These calculated values have been blurred a little, so none is exact

With approximate hybrid DFT (HSE06), we obtain for a Nb–Ga defect pair (Nb_{Sn}–Ga_{Sn}) in tetragonal rutile SnO₂ a binding energy (positive if they attract) (Fermi level at the valence band's top) of -0.25 eV.
Calculations on a F–F defect pair (F_{O}–F_{O}) in corundum (Al₂O₃) with approximate hybrid DFT (HSE06) yield a binding energy (positive if they attract) (F_O(-1) + F_O(-1) → F_O–F_O(-2)) of 0.82 eV.
Calculations on a H–H defect pair (Hᵢ–Hᵢ) in α-quartz SiO₂ (space group P3₂21, No. 154) with approximate hybrid DFT (HSE06) (remark: the host may rearrange around H_i–H_i(-2)) yield a binding energy (positive if they attract) (H_i(-1) + H_i(-1) → H_i–H_i(-2)) of -0.41 eV.
Calculations on a S–Mg defect pair (S_{N}–Mg_{Al}) in AlN with approximate hybrid DFT (HSE06) yield a binding energy (positive if they attract) (Fermi level at mid-gap) of 0.88 eV.
With approximate hybrid DFT (HSE06), we obtain for Cd on Ga's site next to Fe on Ga's site in wurtzite GaN (space group P63mc) a binding energy (positive if they attract) (Cd_Ga(+1) + Fe_Ga(0) → Cd_Ga–Fe_Ga(+1)) of 0.61 eV.
With approximate hybrid DFT (HSE06), we obtain for an In–Ca defect pair (In_{Ga}–Ca_{Ga}) in monoclinic Ga₂O₃ a binding energy (positive if they attract) (Ca_Ga(0) + In_Ga(0) → Ca_Ga–In_Ga(0)) of 0.41 eV.
With approximate hybrid DFT (HSE06), we obtain for a Si–Mg defect pair (Si_{Al}–Mg_{Al}) in rhombohedral AlLaO₃ a binding energy (positive if they attract) (Mg_Al(-1) + Si_Al(+1) → Mg_Al–Si_Al(0)) of -0.18 eV.
With approximate hybrid DFT (HSE06), we obtain for a P–B defect pair (P_{C}–B_{C}) in cubic diamond (C) a binding energy (positive if they attract) (Fermi level at mid-gap) of 0.96 eV.
Calculations on a vacancy–Ca defect pair (V_{O}–Ca_{Zr}) in baddeleyite (ZrO₂) with approximate hybrid DFT (HSE06) yield a binding energy (positive if they attract) (Ca_Zr(-2) + v_O(0) → Ca_Zr–v_O(-2)) of 0.03 eV.
Calculations on N on Si's site next to Te on Si's site in diamond cubic Si (space group Fd-3m) with approximate hybrid DFT (HSE06) yield a binding energy (positive if they attract) (Fermi level at the valence band's top) of 1.41 eV.
Calculations on a N–Mg defect pair (N_{O}–Mg_{Hf}) in ferroelectric orthorhombic HfO₂ with approximate hybrid DFT (HSE06) (remark: the host may rearrange around Mg_Hf–N_O(0); the host may rearrange around Mg_Hf(0)) yield a binding energy (positive if they attract) (between neutral defects) of 2.74 eV.
With approximate hybrid DFT (HSE06), we obtain for a Zn–Li defect pair (Zn_{Ga}–Li_{Zn}) in ZnGaInO₄ (space group P2/m, No. 10) (ordered mixed crystal) a binding energy (positive if they attract) (Li_Zn(0) + Zn_Ga(0) → Li_Zn–Zn_Ga(0)) of -0.07 eV.